A fitted model's guesses for materials that may not exist:

| crystal | space group | system | functional | work function [eV] |
|---|---|---|---|---|
| TlLu3Y18N3O | Cm | (11-2) surface | ML-r²SCAN | 3.22 |
| Ba<sub>3</sub>Ir<sub>4</sub>Zn<sub>4</sub>(1 1 0) | I-43m | - | ML-LDA | 2.58 |